Machine-learning estimates, not calculations

We ran ML-predicted HSE06 on one N atom in an interstitial position paired with a single Ni interstitial at nearest-neighbour distance in zinc-blende GaAs in F-43m and found that its charge-conserving binding energy for N_i(-1) + Ni_i(0) → N_i–Ni_i(-1) is 0.63 eV. When the F_P-O_P complex in zinc-blende InP is calculated with ML-estimated HSE06, the defect-pair binding energy for F_P(+1) + O_P(+1) → F_P–O_P(+2) is 0.32 eV. We ran surrogate HSE06 on the C_N-Re_Si complex in orthorhombic Si2N2O and found that its fixed-charge binding energy (q = +1) is 1.12 eV. When the Te-on-As substitution adjacent to substitutional Cd on the Al site in zinc-blende AlAs in F-43m is calculated with ML-predicted HSE06, the binding energy of the neutral pair is 2.62 eV. When the B_Al-K_i pair in wurtzite AlN is calculated with ML-predicted HSE06, the E_B (neutral) is 0.62 eV. We ran ML-estimated HSE06 on the Ga_Hf-Cu_i complex in HfZrO4 in Pc (an ordered alloy) and found that its charge-conserving binding energy for Ga_Hf(-1) + Cu_i(+2) → Ga_Hf–Cu_i(+1) is 1.03 eV. We ran estimated HSE06 on P substituting for O paired with an Y_Zr substitution in monoclinic ZrO2 and found that its binding energy (positive if they attract) (between neutral defects) is 2.58 eV. We ran ML-predicted HSE06 on a nearest-neighbor pair of an O interstitial and Pd at a Si site in zinc-blende SiGe in F-43m (an ordered alloy) and found that its defect-pair binding energy for Pd_Si(-1) + O_i(0) → Pd_Si–O_i(-1) is 0.35 eV. When boron at a germanium site next to an extra, interstitial copper atom in alpha-quartz GeO2 is calculated with ML-HSE06, the binding energy (positive if they attract) (B_Ge(0) + Cu_i(+2) → B_Ge–Cu_i(+2)) is 1.09 eV. When a complex of S replacing an O atom and Zr replacing a Mg atom in rock-salt MgO is calculated with ML-estimated HSE06, the fixed-charge binding energy for S_O(0) + Zr_Mg(+1) → S_O–Zr_Mg(+1) is 0.23 eV. We ran surrogate HSE06 on the Be_i-F_i complex in fluorite CaF2 and found that its neutral binding energy is 5.29 eV. We ran ML-estimated HSE06 on the Ag_Si-B_Si pair in silicon and found that its energy released by the reaction Ag_Si(0) + B_Si(-1) → Ag_Si–B_Si(-1) is 0.27 eV. We ran ML-HSE06 on Al replacing a Ga atom next to O replacing a P atom in zinc-blende GaP and found that its binding energy of the pair in charge state -1 is 0.55 eV. We ran surrogate HSE06 on O at an interstitial site immediately neighbouring Al at a site normally held by Si in low quartz (SiO2) and found that its neutral complex dissociation energy is 1.67 eV. We ran ML-estimated HSE06 on the N_i defect paired with an interstitial F atom at nearest-neighbour distance in monoclinic HfO2 in P21/c and found that its energy gain upon F_i(-1) + N_i(-3) → F_i–N_i(-4) is -0.1 eV. We ran surrogate HSE06 on a C_i interstitial next to a F_i interstitial in cubic BN and found that its binding energy (Fermi level at the conduction band's bottom) is 0.22 eV. When a complex of a single Fe interstitial and a single Zr atom replacing In at nearest-neighbour separation in bixbyite In2O3 in Ia-3 is calculated with surrogate HSE06, the binding energy (positive if they attract) (Fermi level at the host's own trapped hole's level) is -1.44 eV. When interstitial N directly beside a vacancy left by a missing Ga atom in wurtzite GaN in P63mc is calculated with estimated HSE06, the stabilization energy of the pair in v_Ga(-1) + N_i(+1) → v_Ga–N_i(0) is 4.23 eV. We ran ML-predicted HSE06 on a complex of a Ge atom occupying a Si site and P in place of one Si atom in β-Si3N4 and found that its complex binding energy for total charge +1 is 0.05 eV. When Ag replacing an Al atom next to Ge substituting for La in rhombohedral perovskite LaAlO3 is calculated with surrogate HSE06, the binding energy of the pair in charge state -1 is 0.9 eV. When interstitial H paired with interstitial Zn in wurtzite ZnO is calculated with ML-HSE06, the binding energy of the neutral pair is -0.23 eV. We ran surrogate HSE06 on a Sc_Ga substitution beside In on the Ga site in beta-Ga2O3 in C2/m and found that its binding energy (Fermi level at the conduction band's bottom) is 0.01 eV. We ran ML-HSE06 on the nearest-neighbour configuration of substitutional Zn on the Mo site and a single Cl atom replacing S in bulk 2H-MoS2 and found that its binding energy (attraction positive) for Cl_S(+1) + Zn_Mo(-1) → Cl_S–Zn_Mo(0) is 1.26 eV. We ran surrogate HSE06 on a V_Se vacancy next to a Cr atom at an interstitial site in bulk 2H-WSe2 and found that its complex binding energy for total charge 0 is 2.08 eV. When the 1NN complex of substitutional Sr on the Zr site with interstitial F in zircon, ZrSiO4 is calculated with surrogate HSE06, the pair binding energy at total charge -3 is -0.24 eV. When a Mn_i interstitial beside interstitial Mn in cuprite Cu2O is calculated with estimated HSE06, the binding energy (positive if they attract) (Mn_i(0) + Mn_i(0) → Mn_i–Mn_i(0)) is 0.94 eV. When Sc substituting for La next to Y in place of one La atom in hexagonal La2O3 in P-3m1 is calculated with ML-predicted HSE06, the binding energy (attraction positive) for Sc_La(-1) + Y_La(0) → Sc_La–Y_La(-1) is 0.11 eV. When a complex of boron replacing a tungsten atom and fluorine in place of one sulfur atom in 2H-WS2 in P63/mmc is calculated with estimated HSE06, the neutral binding energy is 1.85 eV. We ran estimated HSE06 on a Be_Sn substitution paired with substitutional Li on the Sn sublattice in litharge-type SnO and found that its binding energy (Fermi level at mid-gap) is 0.22 eV. We ran ML-estimated HSE06 on the Ca_Al-Cu_Al complex in α-Al2O3 and found that its binding energy of the complex formed via Ca_Al(-1) + Cu_Al(-1) → Ca_Al–Cu_Al(-2) is -0.08 eV. We ran surrogate HSE06 on a Cd_Sn substitution paired with a Ni atom occupying a Sn site in rutile SnO2 and found that its binding energy (positive if they attract) (Fermi level at the conduction band's bottom) is -1.36 eV. We ran ML-predicted HSE06 on Be on Y's site next to F on O's site in cubic Y2O3 in Ia-3 and found that its charge-conserving binding energy for Be_Y(0) + F_O(+1) → Be_Y–F_O(+1) is 0.65 eV.